Surrogate-model predictions

formula, functional, remark, work of separation [J/m²]
film of monoclinic Sr2Ru3O10(100) on cubic Al(110), surrogate r2SCAN+rVV10, -, 2.68
film of orthorhombic PrScO3(100) on cubic BAs(110), surrogate r2SCAN+rVV10, -, 1.7
film of cubic Co(100) on cubic AuZn(111), surrogate r2SCAN+rVV10, -, 3.16
film of hexagonal Na3Sb(10-10) on rhombohedral MgCN2(01-12), surrogate r2SCAN+rVV10, -, 0.31
Cmcm ScGe(111) on Pnma BaCu2Se2(001), surrogate r2SCAN+rVV10, this method failed a lab check: work of separation, 1.62
film of orthorhombic TiGe2(111) on cubic Mo3Si(100), surrogate r2SCAN+rVV10, -, 3.7
Fm-3m Au(100) on Pnma CsPbBr3(010), surrogate r2SCAN+rVV10, this method failed a lab check: work of separation, 0.68
film of orthorhombic TaB(001) on hexagonal Tc(10-10), surrogate r2SCAN+rVV10, -, 6.06
film of cubic MgTe2(100) on orthorhombic ZrO2(100), surrogate r2SCAN+rVV10, -, 0.79
Ta2O5(111)/Al(001) interface, surrogate r2SCAN+rVV10, this method failed a lab check: a work of adhesion's change between two substrates, 0.97
Pm-3m ThRh3(100) on C2/m Lu2Si2O7(110), surrogate r2SCAN+rVV10, this method failed a lab check: work of separation, 1.19
P-3m1 Mg3Sb2(0001) on I222 Ag2BaSnS4(100), surrogate r2SCAN+rVV10, -, 0.49
film of tetragonal NbP(101) on hexagonal Pt2B(0001), surrogate r2SCAN+rVV10, -, 3.43
film of hexagonal AlB2(10-11) on cubic VH2(111), surrogate r2SCAN+rVV10, -, 2.3
film of cubic SrPd2(100) on W(111) (Im-3m), surrogate r2SCAN+rVV10, -, 3.25
film of tetragonal NbPd3(112) on cubic Cu(110), surrogate r2SCAN+rVV10, -, 3.54
film of cubic LaSn3(111) on tetragonal FeNi(101), surrogate r2SCAN+rVV10, -, 2.76
film of hexagonal TiB2(10-11) on hexagonal VB2(10-11), surrogate r2SCAN+rVV10, -, 6.21
film of cubic Au(111) on orthorhombic Ti9Se2(010), surrogate r2SCAN+rVV10, -, 2.31
film of tetragonal CuGaTe2(110) on tetragonal CdSnP2(110), surrogate r2SCAN+rVV10, -, 1.32
film of cubic Nb(110) on orthorhombic Ru2Si(010), surrogate r2SCAN+rVV10, -, 5.05
film of rhombohedral Ni3S2(01-12) on cubic Ta(110), surrogate r2SCAN+rVV10, -, 4.05
film of orthorhombic TiB(210) on tetragonal Nb3B2(100), surrogate r2SCAN+rVV10, -, 4.52
Sc(0001) on K-ended KMgF3(001) (cubic perovskite structure), surrogate r2SCAN+rVV10, this method failed a lab check: a work of adhesion's change between two substrates, 0.59